{"compound": "V2W4O17", "space_group": "P2/m", "system": "(110) surface", "method": "ML-r2SCAN+rVV10", "surface energy σ [J/m^2]": 0.59}
{"compound": "Zn6Sc2Sb4Te5", "space_group": "P21", "system": "(30-1) surface", "method": "ML-r2SCAN+rVV10", "surface energy σ [J/m^2]": 0.57}
{"compound": "KRh3Sb2", "space_group": "C2/m", "system": "(001) surface", "method": "ML-r²SCAN", "surface energy σ [J/m^2]": 0.64}
{"compound": "PtIn31S16Se32", "space_group": "Cm", "system": "(110) surface", "method": "ML-r2SCAN+rVV10", "surface energy σ [J/m^2]": 0.45}
{"compound": "CdTi3O7", "space_group": "P21/m", "system": "(110) surface", "method": "ML-r²SCAN", "surface energy σ [J/m^2]": 0.87}
{"compound": "LiAg3Cu4Al8Te16", "space_group": "I-4", "system": "(112) surface", "method": "ML-r²SCAN", "surface energy σ [J/m^2]": 0.40}
{"compound": "ordered K0.5Na0.5TaO3", "space_group": "P213", "system": "(520) surface", "method": "ML-r²SCAN", "surface energy σ [J/m^2]": 1.04}
{"compound": "LiAuF4 (lithium tetrafluoroaurate)", "space_group": "P-1", "system": "(011) surface", "method": "ML-r²SCAN", "surface energy σ [J/m^2]": 0.22}
{"compound": "FrRbMg2P2Au2", "space_group": "I-4m2", "system": "(110) surface", "method": "ML-r2SCAN+rVV10", "surface energy σ [J/m^2]": 0.52}
{"compound": "Ta2CuSnS4", "space_group": "I-42m", "system": "(102) surface", "method": "ML-r2SCAN+rVV10", "surface energy σ [J/m^2]": 0.62}
{"compound": "AgAuAl2O4", "space_group": "P-6m2", "system": "(21-30) surface", "method": "ML-r²SCAN", "surface energy σ [J/m^2]": 1.29}
{"compound": "TiO4N5", "space_group": "R-3m", "system": "(01-18) surface", "method": "ML-r²SCAN", "surface energy σ [J/m^2]": 0.13}
{"compound": "CuTeSe", "space_group": "P213", "system": "(210) surface", "method": "ML-r2SCAN+rVV10", "surface energy σ [J/m^2]": 0.44}
{"compound": "Co2RuAl", "space_group": "Fm-3m", "system": "(111) surface", "method": "ML-r²SCAN", "surface energy σ [J/m^2]": 2.62}
{"compound": "Na6ZnBr8", "space_group": "Fm-3m", "system": "(110) surface", "method": "ML-r2SCAN+rVV10", "surface energy σ [J/m^2]": 0.31}
{"compound": "Ca23Hf4VO32", "space_group": "Cmmm", "system": "(110) surface", "method": "ML-r²SCAN", "surface energy σ [J/m^2]": 0.89}
{"compound": "Pb7HgHf12O32", "space_group": "Cm", "system": "(001) surface", "method": "ML-r2SCAN+rVV10", "surface energy σ [J/m^2]": 0.72}
{"compound": "Zr2NiBi3", "space_group": "P-4m2", "system": "(100) surface", "method": "ML-r²SCAN", "surface energy σ [J/m^2]": 0.95}
{"compound": "Sr2Pt2Sn", "space_group": "C2/c", "system": "(100) surface", "method": "ML-r²SCAN", "surface energy σ [J/m^2]": 0.79}
{"compound": "AgPd4Se8", "space_group": "F-43m", "system": "(331) surface", "method": "ML-r2SCAN+rVV10", "surface energy σ [J/m^2]": 0.62}
{"compound": "CsRb3Br4", "space_group": "P-1", "system": "(110) surface", "method": "ML-r2SCAN+rVV10", "surface energy σ [J/m^2]": 0.21}
{"compound": "Cs2MgCd2Te4", "space_group": "Ibam", "system": "(010) surface", "method": "ML-r2SCAN+rVV10", "surface energy σ [J/m^2]": 0.27}
{"compound": "Zr6Co2N", "space_group": "P21/c", "system": "(10-1) surface", "method": "ML-r²SCAN", "surface energy σ [J/m^2]": 1.90}
{"compound": "Cu2CdBr4", "space_group": "P-3m1", "system": "(10-14) surface", "method": "ML-r2SCAN+rVV10", "surface energy σ [J/m^2]": 0.22}
{"compound": "Y3NiHfN5", "space_group": "C2/m", "system": "(20-1) surface", "method": "ML-GGA-PBEsol", "surface energy σ [J/m^2]": 1.19}
{"compound": "Ti8Ge15IrO48", "space_group": "P1", "system": "(100) surface", "method": "ML-r²SCAN", "surface energy σ [J/m^2]": 0.75}
{"compound": "Cu2BeSiS4", "space_group": "I-4", "system": "(100) surface", "method": "ML-r2SCAN+rVV10", "surface energy σ [J/m^2]": 1.13}
{"compound": "Rb3Bi4OBr6F7", "space_group": "P1", "system": "(001) surface", "method": "ML-r²SCAN", "surface energy σ [J/m^2]": 0.13}
{"compound": "BeGeO3", "space_group": "P42/mnm", "system": "(100) surface", "method": "ML-r2SCAN+rVV10", "surface energy σ [J/m^2]": 1.25}
{"compound": "K2GeO3 (potassium metagermanate)", "space_group": "C2/c", "system": "(100) surface", "method": "ML-r²SCAN", "surface energy σ [J/m^2]": 0.40}
{"compound": "Zr3Sc2GaFe6", "space_group": "Fm-3m", "system": "(100) surface", "method": "ML-r²SCAN", "surface energy σ [J/m^2]": 1.76}
{"compound": "Li2Y2B2TeO10", "space_group": "P21/c", "system": "(011) surface", "method": "ML-r2SCAN+rVV10", "surface energy σ [J/m^2]": 1.15}